# A fitted model's guesses for materials that may not exist

monoclinic Hf<sub>6</sub>CN<sub>5</sub> in C2/m, monoclinic, V<sub>N</sub> (q = 0) center, N-rich growth conditions by ML-DFT-r2SCAN -> defect formation energy 3.56 eV
(100)-oriented monoclinic PbP<sub>2</sub>O<sub>6</sub> surface in P2<sub>1</sub>/c, monoclinic, from the bulk band edges by ML-DFT-HSE06 -> ionization energy 7.41 eV
Al5HfZn4 in P4/mmm, (101) surface by ML-DFT-r2SCAN -> work function φ 4.24 eV
(100)-oriented tetragonal ScCo<sub>5</sub>Mg<sub>2</sub> surface in P4/mmm, tetragonal by ML-DFT-r2SCAN -> surface energy γ 1.59 J/m²
monoclinic C<sub>9</sub>H<sub>10</sub>HoP<sub>3</sub>O<sub>9</sub> in P2<sub>1</sub>/c, monoclinic by ML-DFT-HSE06 (remark: 4f levels left out) -> estimated E<sub>g</sub> 5.14 eV
Os(0001) on SrO(001) by ML-r2SCAN+rVV10 (remark: this method failed a lab check) -> W<sub>sep</sub> 0.96 J/m²
(001)-oriented tetragonal BaRhAsF surface in P4/nmm, tetragonal by ML-DFT-r2SCAN -> ΔE_S* (r2SCAN) -1.27 eV
VPt3 on AlGaN2(0001) by ML-r2SCAN with HSE06 band edges (remark: this method failed a lab check) -> E<sub>c</sub> − E<sub>F</sub> at the interface 2.05 eV
orthorhombic Ca<sub>2</sub>SiO<sub>4</sub> in Pnma, orthorhombic, N<sub>O</sub> center by ML-DFT-HSE06 (remark: further charges may be stable) -> transition level ε(0/+1) measured from the VBM 1.12 eV
interface of β-Al<sub>1.25</sub>In<sub>0.25</sub>Ga<sub>0.5</sub>O<sub>3</sub> with β-Al<sub>0.75</sub>In<sub>0.5</sub>Ga<sub>0.75</sub>O<sub>3</sub>, coherently strained to (010)-oriented β-Al<sub>0.5</sub>Ga<sub>1.5</sub>O<sub>3</sub> by an ML model of a dielectric-dependent hybrid + SOC (remark: this method failed a lab check) -> conduction-band edge of β-Al<sub>0.75</sub>In<sub>0.5</sub>Ga<sub>0.75</sub>O<sub>3</sub> above that of β-Al<sub>1.25</sub>In<sub>0.25</sub>Ga<sub>0.5</sub>O<sub>3</sub> -0.85 eV
amorphous Si55P25Na12Ba8 oxide by ML-r2SCAN+rVV10 (remark: a learned potential made the glass) -> formation energy -2.80 eV atom⁻¹
CuS<sub>2</sub>–GaSb(110) interface by ML-r2SCAN with HSE06 band edges (remark: this method failed a lab check) -> E<sub>c</sub> − E<sub>F</sub> at the interface 0.31 eV
orthorhombic ScZr<sub>2</sub>Mg in Cmcm, orthorhombic by ML-DFT-r2SCAN -> modulus of elasticity in shear 32.8 GPa
(310)-oriented cubic RbWO<sub>3</sub> surface in Pm-3m, cubic by ML-DFT-PBEsol -> surface energy γ 1.02 J/m²
interface of InAs with In<sub>0.1875</sub>Al<sub>0.5625</sub>Ga<sub>0.25</sub>Sb, coherently strained to (001)-oriented InAs by ML-HSE06 + SOC (remark: this method failed a lab check) -> conduction-band edge of In<sub>0.1875</sub>Al<sub>0.5625</sub>Ga<sub>0.25</sub>Sb above that of InAs 1.36 eV
glassy Ge<sub>16</sub>Te<sub>59</sub>S<sub>25</sub> by ML-r2SCAN+rVV10 (remark: a learned potential made the glass) -> formation energy -0.02 eV atom⁻¹
SrZnGa2S5 in P212121, Zn migration by the vacancy mechanism, charge: 1, path: the easiest by ML-r2SCAN on a learned potential's paths -> activation energy for migration 1.10 eV
orthorhombic NaCaF<sub>3</sub> in Cmcm, orthorhombic by ML-r2SCAN+U -> electron band mass 0.58 m0
rhombohedral CaGeS<sub>2</sub> in R-3m, rhombohedral, V<sub>S</sub> (q = 0) center, S-rich growth conditions by ML-HSE06+D3 -> defect formation energy 3.42 eV
tetragonal YScSnS in I4<sub>1</sub>/amd, tetragonal, V<sub>S</sub> (q = 0) center, S-rich growth conditions by ML-DFT-HSE06 -> defect formation energy 4.87 eV
orthorhombic K<sub>3</sub>Sc<sub>3</sub>Ga<sub>3</sub>BiTe<sub>15</sub> in Immm, orthorhombic by ML-r2SCAN+rVV10 -> estimated E<sub>g</sub> 0.74 eV
monoclinic SrZr<sub>5</sub>O<sub>11</sub> in P2<sub>1</sub>/c, monoclinic by ML-DFT-r2SCAN -> optical dielectric constant 4.33
monoclinic Li<sub>3</sub>ZnGaSe<sub>2</sub>S<sub>2</sub> in Cc, monoclinic by ML-r2SCAN and r2SCAN+rVV10 -> static ε<sub>r</sub> 7.6
TbNi2Al2C in I4/mmm, (101) surface by ML-DFT-r2SCAN -> work function φ 2.98 eV